ML estimates for possibly hypothetical materials (not simulated directly)

Task: estimate the ML-HSE result for NiGeO2 (P21/c).
Answer: electronic permittivity 4.74

Task: estimate the ML-HSE result for GeN3 (C2/c).
Answer: predicted band gap 3.23 eV

Task: estimate the ML-r²SCAN result for Sc3Mg4S8 (C2/m).
Answer: bulk modulus 79 GPa

Task: estimate the ML-r²SCAN result for Si5Se6 (F-43m).
Answer: static dielectric constant 7.5